Estimates for ideal, clean interfaces

Calculations on the tetragonal bismuth oxyselenide (103)/cubic lithium sulfide (110) interface with ML-predicted r²SCAN+rVV10 yield a work of separation of 0.67 J/m2.

Calculations on the hcp erbium(10$\bar{1}$0)/tetragonal hafnium dihydride (101) interface with ML-predicted r²SCAN+rVV10 yield a work of separation of 2.44 J/m2.

Calculations on the tetragonal tungsten monoboride (112)/NaTl-type LiGa(100) interface with ML-predicted r²SCAN+rVV10 yield a work of separation of 2.71 J/m2.

With ML-predicted r²SCAN+rVV10, we obtain for P6/mmm SrAg5(10-10) on P-3m1 Ge2As2Te5(0001) (remark: this method failed a lab check: work of separation) a work of separation of 1.18 J/m2.